Compound, Symmetry, Case, Functional, Remark, Result
SrZn2Al2(113) surface, No. 115, -, ML-r2SCAN+rVV10, -, vacuum work function 3.7 eV
BeGa2SiN4, No. 2, -, ML-r2SCAN, -, shear modulus G 136 GPa
SmAgUO5, No. 9, -, ML-r2SCAN, -, hole effective mass 5 m_0
film of Au(100) [Fm-3m] on La2Si2O7(001) [P2_1/c], -, -, ML-r2SCAN+rVV10 with HSE06 band edges, this method failed a lab check, barrier height ΦBn 3.8 eV
K2H(CH2), No. 52, -, ML-HSE06, -, formation enthalpy -0.1 eV atom⁻¹
"amorphous Si–In–O–N (26.7 at.% Si, 9.9 at.% In, 53.9 at.% O and 9.5 at.% N)", -, -, ML-r2SCAN, a learned potential made the glass, static relative permittivity 7.4
L12 ScRh3(110) surface, -, -, ML-r2SCAN, -, surface energy γ 2.2 J/m²
"GaAsSb (Sb content 62.5%)/AlGaAs (Al content 75%) heterojunction, pseudomorphic on InP(110)", -, -, ML-HSE06 + spin-orbit coupling, this method failed a lab check, CBM of Al0.75Ga0.25As relative to GaAs0.375Sb0.625 0.1 eV
Mg2Te3O8, C2/c, at 300 K, ML-r2SCAN, -, isotope-pure lattice thermal conductivity (LTC) 3.1 W/m-K
Ti2AlN(0001) [P6_3/mmc] grown on LaN(100) [Fm-3m], -, -, ML-r2SCAN+rVV10, this method failed a lab check, work of separation per unit area 2.6 J/m²
Sn2TeSe3, No. 6, selenium monovacancy, ML-r2SCAN+rVV10 with HSE06 band edges, further charges may be stable, transition level ε(0/-) measured from the VBM 0.6 eV
Mg4GeSi, P4/mmm, at 300 K, ML-r2SCAN, -, isotope-pure lattice thermal conductivity (LTC) 9 W/m-K